Estimates, from a fitted model

ML-estimated thermal conductivity [W/(m K)]
Sn2ZrS6: 3.3
I12InIr3: 0.68
orthorhombic Ge2Te3 (Pnma, no. 62): 2.0
rhombohedral KTmO2 (R-3m, no. 166): 5.6
tetragonal As1.4CaN0.6Ni2 (I4/mmm, no. 139): 25
CsNb3(SeO6)2: 1.6
NdNa3Sb2: 1.6
Sr3Ag7PS9: 0.39
MgGeP2: 21
Na6Yb2Sn3O12: 3.9
DyCuRhO4: 3.4
K0.98Rb0.02Cl: 4.9
trigonal Rb3Bi2I6Cl3 (P-3m1, no. 164): 0.24
Tl9BiSe6: 0.37
La7Ga3Ni2O17: 2.3
NiSb3: 21
Mg2Ge0.92Si0.08: 4.4
RbGa3S2O6F6: 1.9
La6Al3V2As6O7: 2.7
TiGeTe3: 1.3
cubic HoOs4N12 (Im-3, no. 204): 11
Cs2SiSe2O: 0.52
Ba4As2.47Sb0.13: 0.76
Al0.3B0.7: 180
B0.4Ga0.6N: 20
KBiTe2: 0.78
Hf0.4Pt0.6O2: 14
Co3Bi2O2: 3.4
CsCd4P3: 1.4
LiY0.3Lu0.7F4: 3.9
TmPdSb (F-43m): 3.1
TaO0.153N0.867 (Fm-3m): 22